Learned estimates of DFT results for materials that may not exist (not first-principles results)

Si/Al0.0625Ga0.9375As0.375P0.625 on GaAs(001) was studied in ML-HSE06 + spin-orbit coupling (remark: this method failed a lab check), where its electron barrier from the first layer into the second equals 0.77 eV.